Learned estimates of DFT results for real and hypothetical materials

ReSnTePd5W9 (space group P4/mmm) | ML-r²SCAN | plasma frequency 3.84 eV
R-3m PtTe(0001) on P-3m1 Li2CeN2(0001) | ML-r2SCAN+rVV10 (remark: this method failed a lab check) | ideal work of separation 0.62 J m-2
Y2FeGaO6 (space group P31m) | ML-HSE | predicted energy band gap 3.56 eV
amorphous 83.7SiO$_2$–16.3Y$_2$O$_3$ (mol%) | ML-r²SCAN (remark: a learned potential made the glass) | predicted bandgap energy with band tails included 4.74 eV
HfSiO$_4$/MnNb interface | ML-r²SCAN (remark: a learned potential made the glass) | unrelaxed interfacial separation energy per unit area 1.92 J m-2
P2O2(CN2) (space group P-3m1), at 300 K | ML-r²SCAN | κ$_{lat}$ without phonon-isotope scattering 22.9 W/(m K)
CuSi (space group P213), Cu migration by the interstitial mechanism, path: the easiest | ML-r2SCAN on a learned potential's paths | activation barrier for hopping 0.16 eV
CaSnO$_3$–Y$_{0.5}$La$_{0.5}$ScO$_3$ heterointerface, (001) orientation, at the in-plane lattice constant of SrTiO$_3$ | an ML model of a dielectric-dependent hybrid + spin-orbit coupling (remark: this method failed a lab check) | conduction band offset ΔE$_c$ (positive if lower in the first layer) 2.13 eV